Surrogate-model predictions

formula & symmetry & system & functional & remark & result \\
\hline
theta-Al2O3 & - & Na on Al's site next to P on O's site & surrogate HSE06 & shallow levels aren't counted & energy of the +1/-1 transition above the valence band top 2.76 eV \\
diamond cubic Si & Fd-3m & P on Si's site next to interstitial K & estimated HSE06 & shallow levels aren't counted & transition level above valence band (+2/0) 0.88 eV \\
MgO & Fm-3m & Sn on the Mg sublattice with the Na-on-Mg substitution as its nearest neighbour & estimated HSE06 & shallow levels aren't counted & transition level above valence band (+1/-1) 4.94 eV \\
hexagonal La2O3 & - & Hf atom occupying a La site next to Mn in place of one La atom & ML-predicted HSE06 & shallow levels aren't counted & location of ε(0/-1) above the valence band edge 3.82 eV \\